None of the values below was calculated or measured; each is a machine-learned estimate of what the named method would yield. Some random noise has been added.

At the estimated r2SCAN meta-GGA level, the segregation energy (negative when the best interface site is more stable than a site inside the semiconductor) for the tellurium-on-Si substitution at the NiGe/SiGe(100) interface (remark: an idealized interface) is -2.21 eV.
The value we adopt for the estimated r2SCAN meta-GGA best-site segregation energy of the WB/Si(110) heterointerface hosting fluorine at an interstitial site (remark: an idealized interface) is about -2.15 eV.
For the Lu3Si5 (AlB2 type with ordered vacancies)/Si(111) heterointerface hosting an interstitial scandium atom (remark: an idealized interface), the dopant segregation energy expected from estimated r2SCAN meta-GGA is -0.08 eV.
Using estimated r2SCAN meta-GGA, we find that the interface segregation energy (referenced to the dopant inside the semiconductor, negative if the best interface site attracts it) for the H_i defect at the interface of SiGe(100) with an overlayer of Ti (remark: an idealized interface) is -1.25 eV.
The best-site segregation energy that estimated r2SCAN meta-GGA assigns to hydrogen at an interstitial site where Y5Sn3 (relaxed from COD 1527516) meets Si(100) (remark: an idealized interface) is -1.5 eV.
For aluminum on the Si sublattice at the Ca0.8Ge0.2O1.2/SiGe(100) interface (remark: an idealized interface; a learned potential made the glass), we find the estimated r2SCAN meta-GGA energy of segregation (dopant at the optimal interface site minus dopant in the semiconductor) to be -0.7 eV.
When interstitial zirconium at the interface between Co and Ge(110) (remark: an idealized interface) is treated with estimated r2SCAN meta-GGA, the segregation energy is -3.4 eV.
Going by estimated r2SCAN meta-GGA, the interfacial segregation energy (energy at the preferred interface site, taking the semiconductor interior as zero) for an extra copper atom between lattice sites where Mo (bcc) meets Ge(100) (remark: an idealized interface) should be about -1.3 eV.
The estimated r2SCAN meta-GGA data give the segregation energy per atom (most stable interface position minus a position inside the semiconductor) for an extra manganese atom between lattice sites placed at the ScPd2Ga-on-Ge(100) interface (remark: an idealized interface) as -2.30 eV.
